Neural-network predictions for possibly hypothetical materials

With ML-r²SCAN with HSE06 band edges, we obtain for a zirconium dopant on a lanthanum site in lanthanum scandium oxide (LaScO3) (No. 62) (remark: further charges may be stable) an ε(0/-) − Ev of 5.44 eV.